Formula & Symmetry & Case & Theory & Remark & Result \\
\hline
Gd2Cr7N9 & R-3 & - & ML-r2SCAN, quasi-harmonic to first order & - & direction-averaged linear expansion coefficient α$_{L}$(300 K) computed with the r2SCAN functional 6 ppm/°C \\
β-Ga$_{2}$O$_{3}$/β-Ga$_{0.5}$Al$_{1.5}$O$_{3}$ interface on β-Al$_{0.75}$Ga$_{1.25}$O$_{3}$(010) & - & - & an ML model of a dielectric-dependent hybrid + spin-orbit coupling & this method failed a lab check & valence band discontinuity ΔE$_{v}$ (positive if higher in β-Ga$_{2}$O$_{3}$) 0.1 eV \\
Ta$_{12}$Be$_{4}$Ni$_{9}$Mo$_{3}$ & #35 & (001) surface plane & ML-LDA & - & electron work function 4.6 eV \\
SrZnAsO & #164 & - & ML-HSE06 & - & electronic part of the relative permittivity (ε$_{el}$) 6.4 \\
MnCl$_{2}$ & #122 & - & ML-r2SCAN+U & - & G 6 GPa \\
NaScS$_{2}$ & #166 & - & ML-r2SCAN & - & average lattice thermal conductivity κ$_{L}$ at 300 K without isotope scattering (Boltzmann transport equation, r2SCAN) 6 W m⁻¹ K⁻¹ \\
tantalum(V) nitride (011)–platinum(001) interface & - & - & ML-r2SCAN+rVV10 & this method failed a lab check & interfacial work of separation 2.1 J/m² \\
Ca$_{3}$Ni$_{8}$ScO$_{16}$ & #6 & - & ML-r2SCAN & - & B$_{0}$ 174 GPa \\
a-SiO$_{2}$/(Mo,In)O$_{x}$/a-HfO$_{2}$ (interlayer with Mo:In = 50:50 and 10.9×10¹⁴ cations cm⁻²) & - & - & ML-r2SCAN & a learned potential made the glass; this method failed a lab check; the HfO2 is largely crystalline & gate threshold voltage shift -0.19 V \\
Pr$_{3}$GaBN$_{4}$ & #19 & - & ML-r2SCAN & - & ħω_p 2.2 eV \\
Sc$_{2}$MnSi$_{2}$ & #127 & (221) surface plane & an ML model of the study of adsorption in HSE06 (starting from r2SCAN's structures) & - & HSE06-calculated oxygen adsorption energy ΔE_O -2.7 eV \\
largely disordered NiRh on amorphous HfO2 with 7 O/nm² between them & - & - & ML-r2SCAN & a learned potential made the glass; this method failed a lab check & EWF 5.8 eV \\
Al$_{8}$O$_{7}$Cl$_{8}$ & #35 & 300 K & ML-r2SCAN & - & lattice thermal conductivity without isotope scattering 4 W m⁻¹ K⁻¹ \\
Li$_{4}$Y$_{3}$ScS$_{8}$ & #166 & (11$\bar{2}$3) surface plane & ML-r2SCAN+rVV10 & - & specific surface energy 0.7 J/m² \\
Be$_{14}$Cd$_{2}$Te$_{7}$S$_{9}$ & #67 & - & ML-r2SCAN+rVV10 & - & predicted band-gap energy 2.3 eV \\
Ti$_{2}$Ge$_{3}$O$_{10}$ & #35 & - & ML-r2SCAN & without LO-TO splitting & maximum zone-center phonon frequency (no LO-TO splitting) 846 cm^-1 \\
Zr$_{0.73}$La$_{0.14}$Hf$_{0.13}$O$_{1.93}$ glass & - & - & ML-r2SCAN with HSE06's shift & a learned potential made the glass; this method failed a lab check & predicted Tauc-plot optical bandgap 5.2 eV \\
CsZr$_{2}$Np$_{2}$VO$_{12}$ & #4 & - & ML-HSE06 & - & predicted band-gap energy 2.7 eV \\
orthorhombic inverse perovskite Ca$_{3}$SiO & #62 & La$_{Ca}$ center & ML-HSE06 & further charges may be stable & donor level (+1/0) above E$_{v}$ 0.6 eV \\
KSb$_{0.75}$Ta$_{0.25}$O$_{3}$/potassium tantalate interface on Ba$_{0.5}$Pb$_{0.5}$TiO$_{3}$(001) & - & - & an ML model of a dielectric-dependent hybrid + spin-orbit coupling & this method failed a lab check & valence band discontinuity ΔE$_{v}$ (positive if higher in KTa$_{0.25}$Sb$_{0.75}$O$_{3}$) -0.3 eV \\
tantalum disilicide (10$\bar{1}$1)–palladium(111) interface & - & - & ML-r2SCAN+rVV10 & this method failed a lab check & interfacial work of separation 4.4 J/m² \\
Ru$_{2}$SiSb$_{2}$ & #139 & (001) surface plane & ML-r2SCAN & - & electron work function 4.5 eV \\
Ag2CdPbOSe3 & Cm & neutral Ag vacancy, Ag-rich & ML-r2SCAN+rVV10 & - & defect formation energy 0.5 eV \\
SrAl$_{2}$Ge$_{2}$O$_{8}$ & #15 & (110) surface plane, from the bulk band edges & ML-r2SCAN & - & ionisation energy 7.7 eV \\
ZnGa$_{2}$GeN$_{4}$ & #121 & - & ML-r2SCAN & - & electronic part of the relative permittivity (ε$_{el}$) 5.6 \\
Ti$_{3}$Hg$_{2}$B$_{4}$ & #71 & - & ML-PBEsol & - & predicted band-gap energy 0.0 eV \\
cubic ZrOS & - & H$_{i}$ center, growth conditions most conducive to defect formation & ML-r2SCAN with HSE06 band edges & further charges may be stable & energy of defect formation with the Fermi level at the gap centre 1.4 eV \\
Zr6BP2 & I-4 & - & ML-r2SCAN & - & G 83 GPa \\
two-layer NiGa$_{2}$S$_{4}$ slab & - & - & ML-r2SCAN+rVV10 & this method failed a lab check & work of adhesion 0.27 J/m² \\
MnThTe$_{3}$ & #63 & - & ML-r2SCAN+rVV10 & - & hole effective mass 0.4 m0 \\
ruthenium monosilicide (110)–silver(111) interface & - & - & ML-r2SCAN+rVV10 & this method failed a lab check & interfacial work of separation 2.3 J/m² \\
monoclinic lithium orthotantalate (001) covered by indium monoselenide (0001) [P6$_{3}$/mmc] & - & - & ML-r2SCAN+rVV10 with HSE06 band edges & - & valence band discontinuity ΔE$_{v}$ (positive if higher in InSe) 2.0 eV \\